CuAu5S4 (Immm, #71) was studied in ML-r2SCAN, where its ω_p,max equals 3.28 eV.

Within ML-r2SCAN+rVV10, VTiS (P4/nmm, #129) is found to have an ω_p,max of 3.65 eV.

Pd3Al11Mn3Ti5 (Imm2, #44) was studied in ML-r2SCAN, where its ω_p,max equals 1.76 eV.

Ga2C (P63/mmc, #194) was studied in ML-r2SCAN, where its ω_p,max equals 6.61 eV.

Rh6MgSb2 (P-62m, #189) was studied in ML-r2SCAN, where its ω_p,max equals 2.93 eV.

CuPt6La (P4/mmm, #123) was studied in ML-r2SCAN, where its ω_p,max equals 4.48 eV.

Within ML-r2SCAN, Al2CuZr6 (P-62m, #189) is found to have an ω_p,max of 5.55 eV.

Within ML-r2SCAN, Ru6Ag5Y3 (Immm, #71) is found to have an ω_p,max of 4.29 eV.

Ir5Th (P6/mmm, #191) was studied in ML-r2SCAN, where its ω_p,max equals 6.06 eV.

Within ML-r2SCAN, Ga2Au5Ba (Immm, #71) is found to have an ω_p,max of 5.44 eV.

Within ML-r2SCAN, Ag4Zr2Sr3 (C2/m, #12) is found to have an ω_p,max of 2.52 eV.

Within ML-r2SCAN, IrHfAs (Pnma, #62) is found to have an ω_p,max of 1.31 eV.

Cu12Al6Gd5Sr10 (R3, #146) was studied in ML-r2SCAN, where its ω_p,max equals 1.75 eV.

HfMgAgGa (R3m) was studied in ML-r2SCAN, where its ω_p,max equals 4.64 eV.

AuNi2In2Mg4 (P4/mmm, #123) was studied in ML-r2SCAN, where its ω_p,max equals 6.35 eV.

Within ML-r2SCAN, Zr5ZnMn3 (P63/mcm) is found to have an ω_p,max of 2.81 eV.

Ga4In2La3Ba (R-3m, #166) was studied in ML-r2SCAN, where its ω_p,max equals 2.75 eV.

FeZn5Al12Mg4Ge (P4/mmm, #123) was studied in ML-r2SCAN, where its ω_p,max equals 5.79 eV.

Within ML-r2SCAN, AlPd5C (P4/mbm) is found to have an ω_p,max of 3.82 eV.

Within ML-r2SCAN, PdCoFeTi (Pmmm, #47) is found to have an ω_p,max of 4.47 eV.

TiZr2IrCu2Al3 (P4mm) was studied in ML-r2SCAN, where its ω_p,max equals 3.16 eV.

Within ML-r2SCAN, AlAu2Ba2 (C2/m, #12) is found to have an ω_p,max of 2.94 eV.

Within ML-r2SCAN, ZnS13Si17P (I-4m2, #119) is found to have an ω_p,max of 1.68 eV.

AlNi2Ca (P63/mmc, #194) was studied in ML-r2SCAN, where its ω_p,max equals 6.09 eV.